Machine-learning estimates, not calculations

Pnma YScO3(110) on R-3c Fe2O3(01-12) | estimated r2SCAN+rVV10 | interface separation energy: 2.05 J/m²
D03 Fe3Al(100) on trirutile ZnSb2O6(100) | estimated r2SCAN+rVV10 (remark: this method failed a lab check: work of separation) | interface separation energy: 3.25 J/m²
Pm-3m HoRh(110) on P63/m LaBr3(10-10) | estimated r2SCAN+rVV10 (remark: this method failed a lab check: work of separation) | interface separation energy: 0.71 J/m²
D022 NbGa3(112) on rhombohedral GeTe(11-20) | estimated r2SCAN+rVV10 (remark: this method failed a lab check: work of separation) | interface separation energy: 1.06 J/m²
P63/mmc AuSn(10-11) on P-3m1 PtSe2(0001) | estimated r2SCAN+rVV10 | interface separation energy: 0.63 J/m²
hexagonal Zr(0001) on hexagonal AuSn(0001) | estimated r2SCAN+rVV10 | interface separation energy: 3.17 J/m²
hexagonal Zr5Al3C(0001) on orthorhombic Co2Si(101) | estimated r2SCAN+rVV10 | interface separation energy: 4.56 J/m²
perovskite GdScO3(100) on mullite-type Bi2Al4O9(010) | estimated r2SCAN+rVV10 | interface separation energy: 0.84 J/m²
fcc Ag(100) on rhombohedral Sb2Te2Se(0001) | estimated r2SCAN+rVV10 (remark: this method failed a lab check: work of separation) | interface separation energy: 0.77 J/m²
tetragonal V8N(100) on skutterudite IrAs3(100) | estimated r2SCAN+rVV10 (remark: this method failed a lab check: work of separation) | interface separation energy: 4.59 J/m²
pyrite-type CuS2(110) on cubic ZnSe(110) | estimated r2SCAN+rVV10 (remark: this method failed a lab check: work of separation) | interface separation energy: 0.7 J/m²
Cmcm HfGe2(001) on I4/mmm WSi2(101) | estimated r2SCAN+rVV10 | interface separation energy: 2.53 J/m²
Pd(111) on Ta-ended TaN(10−11) (tungsten carbide structure) | estimated r2SCAN+rVV10 (remark: this method has passed no lab check, and failed one on pairs that react) | work of interfacial separation per unit area: 5 J/m²
rock-salt PaN(100) on monoclinic SrSiO3(100) | estimated r2SCAN+rVV10 (remark: this method failed a lab check: work of separation) | interface separation energy: 1.02 J/m²
tetragonal BaSe3(001) on cubic NbRuSb(110) | estimated r2SCAN+rVV10 | interface separation energy: 2.13 J/m²
TiO2(100) [P42/mnm] on chalcopyrite CuAlTe2(001) | estimated r2SCAN+rVV10 | interface separation energy: 0.21 J/m²
I4/mmm In(110) on Fm-3m Li3Sb(111) | estimated r2SCAN+rVV10 (remark: this method failed a lab check: work of separation) | interface separation energy: 0.68 J/m²
orthorhombic Pt3Ge2(001) on PbFCl-type NdSF(001) | estimated r2SCAN+rVV10 (remark: this method failed a lab check: work of separation) | interface separation energy: 0.77 J/m²
hexagonal AlB2(10-12) on monoclinic Co2Al9(001) | estimated r2SCAN+rVV10 | interface separation energy: 3.4 J/m²
hcp Er(0001) on hexagonal Hf2S(0001) | estimated r2SCAN+rVV10 | interface separation energy: 3.42 J/m²
R-3m PdCoO2(01-12) on Fd-3m ZnCr2O4(100) | estimated r2SCAN+rVV10 (remark: this method failed a lab check: work of separation) | interface separation energy: 1.74 J/m²
Heusler Co2MnSn(100) on L21 Co2FeAl(110) | estimated r2SCAN+rVV10 | interface separation energy: 4.42 J/m²
fcc Cu(110) on tetragonal BaSe3(001) | estimated r2SCAN+rVV10 (remark: this method failed a lab check: work of separation) | interface separation energy: 1.81 J/m²
Pnma MgB4(101) on Pm-3m K3AuO(110) | estimated r2SCAN+rVV10 | interface separation energy: 1.05 J/m²
Ta(110) on an Y2SiO5(001) (X2 oxyorthosilicate type) substrate | estimated r2SCAN+rVV10 (remark: this method failed a lab check: a work of adhesion's change between two substrates) | work of interfacial separation per unit area: 1.35 J/m²
cubic Li2Te(111) on cubic Mg2Sn(111) | estimated r2SCAN+rVV10 | interface separation energy: 0.89 J/m²
monoclinic HfTe3(001) on cubic HfC(100) | estimated r2SCAN+rVV10 | interface separation energy: 0.71 J/m²
chalcopyrite CaGeN2(001) on kesterite Cu2ZnSnS4(001) | estimated r2SCAN+rVV10 | interface separation energy: 1.52 J/m²
hexagonal Hf3Al3C5(0001) on cubic SrMg(111) | estimated r2SCAN+rVV10 | interface separation energy: 2.15 J/m²
tetragonal MgH2(110) on orthorhombic Y3TaO7(110) | estimated r2SCAN+rVV10 | interface separation energy: 1.4 J/m²
cubic Ir(100) on hexagonal Ti(0001) | estimated r2SCAN+rVV10 | interface separation energy: 7.21 J/m²
WC-type ZrTe(10-11) on orthorhombic NiGe(101) | estimated r2SCAN+rVV10 | interface separation energy: 2.57 J/m²